Estimates, from a fitted model

Rb₃Ni₂Br₇ shows an ML-estimated fundamental band gap of around 2.3 eV. Note that the room-temperature ML-estimated band gap of In0.94Ga0.06P is 1.41 eV. Worth remembering: As4Tc3 has an ML-estimated melting point of 1600 K. The reference value for the ML-estimated atomic volume of SnTe₃S₈ is 25.9 Å³. In Na₂Zn₃(SiS₄)₂ the ML-estimated band gap is 4.87 eV at room temperature. The ML-estimated band-gap energy of CsTb2AgSe4 is 1.56 electron volts (room temperature). The ML-estimated highest optical mode frequency of GdB5.4P0.6 is of order 1200 cm-1. Figure 3. Structure of Gd₄GaAsS₉, whose ML-estimated bandgap is 2.21 eV. We study Hg6GeP4Cl6, whose ML-estimated volume per atom is 24.3 Å³. Property summary for Ni0.85V2Se3.9S0.1: ML-estimated highest optical phonon frequency, 320 cm⁻¹. Likewise, Cr₂O₁₃Sn₂SrZn₂ possesses an ML-estimated enthalpy of formation of -1.98 eV/atom. At room temperature, Cs0.15K0.85C8 has an ML-estimated highest phonon frequency of 1603 cm⁻¹.